Compound	Symmetry	Case	Functional	Defect formation energy [eV]
monoclinic Zn₂VIO₇	Pc	neutral O vacancy defect (Va(O)), O-rich regime	ML-DFT-r2SCAN	2.2
rhombohedral PdAu₂Ni₆	R-3m	neutral Ni vacancy defect (v(Ni)), Ni-rich regime	ML-r2SCAN+rVV10	0.9
tetragonal CaRu₄B₄	P4₂/n	neutral Ca vacancy defect (v(Ca)), Ca-rich regime	ML-DFT-r2SCAN	4.1
Ca2Pd7O16	P-4b2	neutral O vacancy, O-rich	ML-DFT-r2SCAN	1.0
paolovite (Pd₂Sn)	-	neutral Sn vacancy defect (v(Sn)), Sn-rich regime	ML-DFT-r2SCAN	1.8
tetragonal aluminum arsenate	I4₁md	neutral Al vacancy defect (v(Al)), Al-rich regime	ML-DFT-r2SCAN	13.0
orthorhombic Fe₄Co	Fmmm	neutral Co vacancy defect (v(Co)), Co-rich regime	ML-DFT-r2SCAN	2.4
triclinic Li₆Cd₉(PO₄)₈	P-1	neutral O vacancy defect (v(O)), O-rich regime	ML-r2SCAN+U	4.4
orthorhombic Zn₅Fe₂O₈	Pnna	neutral O vacancy defect (v(O)), O-rich regime	ML-r2SCAN+U	3.8
hexagonal Zr₂SnRh	P6₃/mmc	neutral Rh vacancy defect (v(Rh)), Rh-rich regime	ML-DFT-r2SCAN	2.7
Hf3Ni3As4	I-43d	neutral Hf vacancy, Hf-rich	ML-r2SCAN+rVV10	4.1
tetragonal Cu₂BaGeTe₄	I-42m	neutral Te vacancy defect (v(Te)), Te-rich regime	ML-r2SCAN+rVV10	1.6
tetragonal NB	I4₁/amd	neutral B vacancy defect (v(B)), B-rich regime	ML-DFT-r2SCAN	7.3
CaCo3Si2	C2/m	neutral Ca vacancy, Ca-rich	ML-DFT-r2SCAN	3.2
hexagonal Mn₄AuGaN₂	P-6m2	neutral N vacancy defect (v(N)), N-rich regime	ML-DFT-r2SCAN	1.5
monoclinic NaCoF₄	P2₁/c	neutral Na vacancy defect (v(Na)), Na-rich regime	ML-r2SCAN+U	6.5
hexagonal tantalum carbide	P-62m	neutral C vacancy defect (v(C)), C-rich regime	ML-DFT-r2SCAN	0.8
triclinic BiMnAuO₅	P-1	neutral O vacancy defect (v(O)), O-rich regime	ML-DFT-r2SCAN	1.5
Sr4Al2Sb2Te3	R-3m	neutral Te vacancy, Te-rich	ML-DFT-r2SCAN	4.6
rhombohedral Hf₃Sc₈U₃H₃C₁₁	R-3m	neutral C vacancy defect (v(C)), C-rich regime	ML-DFT-r2SCAN	1.5
orthorhombic Ni₃IrO₅	Pca2₁	neutral O vacancy defect (v(O)), O-rich regime	ML-DFT-r2SCAN	3.0
cubic La₃Pd₃Sb₄	I-43d	neutral Pd vacancy defect (v(Pd)), Pd-rich regime	ML-DFT-r2SCAN	1.2
triclinic InGa₃S₆	P-1	neutral Ga vacancy defect (v(Ga)), Ga-rich regime	ML-DFT-r2SCAN	4.1
Cu2HgGeTe4	I-42m	neutral Hg vacancy, Hg-rich	ML-r2SCAN+rVV10	0.6